Estimated by a model fitted to DFT

When the Nb(110)–V-ended A15-structured V3Si(001) interface is calculated with estimated r2SCAN+rVV10 (remark: this method has passed no lab check, and failed one on pairs that react), the work of separation W_sep is 4.2 J/m².
When Zr3Te(110) on CaHBr(001) is calculated with estimated r2SCAN+rVV10 (remark: this method failed a lab check: work of separation), the work of separation W_sep is 0.5 J/m².
When Cr(110) on YGe3(001) is calculated with estimated r2SCAN+rVV10, the work of separation W_sep is 2.9 J/m².
We ran estimated r2SCAN+rVV10 on HoRh(111) on NaInSe2(10-14) (remark: this method failed a lab check: work of separation) and found that its work of separation W_sep is 1.7 J/m².
We ran estimated r2SCAN+rVV10 on Fm-3m CaF2(111) on Pnma Ca3SiO(110) and found that its work of separation W_sep is 0.6 J/m².
When Pd20Te7(11-20) on CaI2(0001) is calculated with estimated r2SCAN+rVV10 (remark: this method failed a lab check: work of separation), the work of separation W_sep is 0.4 J/m².
When P63/mmc InSe(0001) on P63mc CdS(10-10) is calculated with estimated r2SCAN+rVV10, the work of separation W_sep is 0.3 J/m².
When Li3Sb(111) on NaLuS2(0001) is calculated with estimated r2SCAN+rVV10, the work of separation W_sep is 0.8 J/m².
When Bi2O2S(110) on ε-GaSe(0001) is calculated with estimated r2SCAN+rVV10, the work of separation W_sep is 0.3 J/m².
We ran estimated r2SCAN+rVV10 on LaOF(101) on Li3P(0001) and found that its work of separation W_sep is 1.3 J/m².
When I4/mmm TiAl3(001) on Pm-3m TbMg(100) is calculated with estimated r2SCAN+rVV10, the work of separation W_sep is 2.9 J/m².
When R-3m PtCoO2(0001) on Fm-3m Cs2GeF6(111) is calculated with estimated r2SCAN+rVV10 (remark: this method failed a lab check: work of separation), the work of separation W_sep is 0.4 J/m².
When ZnAl2S4(110) on Li2S(110) is calculated with estimated r2SCAN+rVV10, the work of separation W_sep is 0.6 J/m².
When Co2B(101) on SrS2(100) is calculated with estimated r2SCAN+rVV10 (remark: this method failed a lab check: work of separation), the work of separation W_sep is 1.8 J/m².
We ran estimated r2SCAN+rVV10 on YGa2(10-11) on Bi2SiO5(110) (remark: this method failed a lab check: work of separation) and found that its work of separation W_sep is 2.4 J/m².
When SiSe2(010) on CsGeI3(11-20) is calculated with estimated r2SCAN+rVV10, the work of separation W_sep is 0.2 J/m².
We ran estimated r2SCAN+rVV10 on MgCu2(100) on Cr2AlC(0001) and found that its work of separation W_sep is 3.5 J/m².
When FePt(001) on ZrSe3(001) is calculated with estimated r2SCAN+rVV10 (remark: this method failed a lab check: work of separation), the work of separation W_sep is 2 J/m².
We ran estimated r2SCAN+rVV10 on CoSi2(111) on Ca4P2O(001) (remark: this method failed a lab check: work of separation) and found that its work of separation W_sep is 1.1 J/m².
When InGaN2(010) [wurtzite (10-10)] on K3P(10-10) is calculated with estimated r2SCAN+rVV10, the work of separation W_sep is 1.1 J/m².
When CaSO4(100) on LaOS(110) is calculated with estimated r2SCAN+rVV10, the work of separation W_sep is 0.7 J/m².
When Cmcm ZrTe5(010) on R-3m RbLuSe2(0001) is calculated with estimated r2SCAN+rVV10 (remark: this method failed a lab check: work of separation), the work of separation W_sep is 0.4 J/m².
When the K(110)–Ru-ended caesium chloride-structured RuSi(111) interface is calculated with estimated r2SCAN+rVV10 (remark: this method has passed no lab check, and failed one on pairs that react), the work of separation W_sep is 1.2 J/m².
We ran estimated r2SCAN+rVV10 on SmRh(110) on CoGa(111) and found that its work of separation W_sep is 3.5 J/m².